Task: estimate the ML-r²SCAN result for AgAuHfO3 [Cmcm].
Answer: effective mass of electrons 0.60 mₑ

Q: What does ML-r2SCAN+U give for Ba6HgMn4O15 [R32]?
A: The effective mass of electrons is 7.0 mₑ.

Q: What does ML-r²SCAN give for MgSc3GeN5 [P-1]?
A: The effective mass of electrons is 0.53 mₑ.

Task: estimate the ML-r²SCAN result for CsLa2C6O6N6Cl [P63/m].
Answer: effective mass of electrons 14.6 mₑ

Task: estimate the ML-r²SCAN result for MgZrO3 [Pnma].
Answer: effective mass of electrons 1.23 mₑ

Q: What does ML-r2SCAN+rVV10 give for CsSb2S4 [P-1]?
A: The effective mass of electrons is 0.57 mₑ.

Q: What does ML-r2SCAN+U give for Au8RuV7O32 [Pc]?
A: The effective mass of electrons is 4.4 mₑ.

Q: What does ML-r2SCAN+rVV10 give for C8H10F2N6O3 [P-1]?
A: The effective mass of electrons is 6.8 mₑ.

Task: estimate the ML-r2SCAN+U+rVV10 result for MnTcI6 [P-31m].
Answer: effective mass of electrons 3.0 mₑ

Q: What does ML-r2SCAN+rVV10 give for C5H5CdCl3N4 [P21/c]?
A: The effective mass of electrons is 6.7 mₑ.

Q: What does ML-r²SCAN give for Ba3Al2MoO9 [P-1]?
A: The effective mass of electrons is 8.7 mₑ.

Q: What does ML-r²SCAN give for FeSi9P3O24 [Pc]?
A: The effective mass of electrons is 24.7 mₑ.

Q: What does ML-r²SCAN give for AgOs(PO4)2 [P-3]?
A: The effective mass of electrons is 3.8 mₑ.

Q: What does ML-r2SCAN+rVV10 give for Ag14Mg2Te9 [P-1]?
A: The effective mass of electrons is 0.115 mₑ.

Task: estimate the ML-r2SCAN+rVV10 result for Si22H14Cl2F4N6O2Zn [C2].
Answer: effective mass of electrons 1.84 mₑ

Task: estimate the ML-r²SCAN result for Ca4CdPbF12 [P-6].
Answer: effective mass of electrons 1.20 mₑ